These calculated values have been blurred a little, so none is exact

| Crystal | Symmetry | Case | Method | Remark | Result |
|---|---|---|---|---|---|
| rutile SnO2 | P42/mnm | F_O-N_O pair | approximate HSE06 | - | +1/0 thermodynamic level (from VBM) 1.98 eV |
| 4H-SiC | - | single Si vacancy and a single Mg atom replacing Si on neighbouring sites | approximate HSE06 | Mg_Si–v_Si(0) can rearrange into a lower defect; Mg_Si–v_Si(-1) can rearrange into a lower defect; the host may rearrange around Mg_Si–v_Si(-1); Mg_Si–v_Si can rearrange into a lower defect | 0/-1 level, VBM-referenced 0.91 eV |
| hexagonal BN | - | single N atom replacing B and Mg substituting for B on neighbouring sites | approximate HSE06 | - | location of ε(+2/+1) above the valence band edge 0.2 eV |
| wurtzite ZnO | P63mc | Cl on O's site next to a vacancy of O | approximate HSE06 | - | thermodynamic +3/+1 level above the valence band 0.84 eV |
| HfZrO4 | Pc | W on the Hf site paired with Y in place of one Hf atom, an ordered alloy | approximate HSE06 | some electrons of W_Hf–Y_Hf(-4) may be the host's own; some electrons of W_Hf–Y_Hf(-5) may be the host's own; W_Hf–Y_Hf(-5) may not be converged | transition level above valence band (-4/-5) 5.52 eV |
| monoclinic ZrO2 | - | La-on-Zr substitution and Cl substituting for O on neighbouring sites | approximate HSE06 | - | transition level for +4/+2 relative to the VBM 0.46 eV |
| rock-salt MgO | - | Al on Mg's site next to B on Mg's site | approximate HSE06 | Al_Mg–B_Mg(-1) has rearranged away from the named sites; Al_Mg–B_Mg(-3) can rearrange into a lower defect; Al_Mg–B_Mg(-3) has rearranged away from the named sites; the host may rearrange around Al_Mg–B_Mg(-3); some electrons of Al_Mg–B_Mg(-3) may be the host's own; Al_Mg–B_Mg can rearrange into a lower defect | transition level above valence band (-1/-3) 6.54 eV |
| polar orthorhombic HfO2 | - | nearest-neighbour pair of N on the O sublattice and the Si_Hf substitutional defect | approximate HSE06 | N_O–Si_Hf(+5) has rearranged away from the named sites; N_O–Si_Hf(+5) may not be converged; N_O–Si_Hf(+4) has rearranged away from the named sites | position of the +5/+4 level above the VBM 1.36 eV |
| wurtzite GaN | P63mc | Cd on Ga's site next to Li on Ga's site | approximate HSE06 | the host may rearrange around Cd_Ga–Li_Ga(0) | (0/-2) level measured from the valence band maximum 1.39 eV |
| bixbyite Y2O3 | - | complex of O at an interstitial site and one Ge atom in place of a host Y atom at nearest-neighbour separation | approximate HSE06 | Ge_Y–O_i(-1) is lower with its parts further apart | transition level above valence band (-1/-3) 4.22 eV |
| corundum (Al2O3) | - | nearest-neighbor pair of a vacant aluminum site and yttrium replacing an aluminum atom | approximate HSE06 | Y_Al–v_Al(+1) can rearrange into a lower defect; the host may rearrange around Y_Al–v_Al(+1); Y_Al–v_Al can rearrange into a lower defect | transition level above valence band (+1/0) 1.06 eV |
| α-quartz SiO2 | - | substitutional B on the Si sublattice paired with a Li interstitial | approximate HSE06 | - | transition level for +1/0 relative to the VBM 0.86 eV |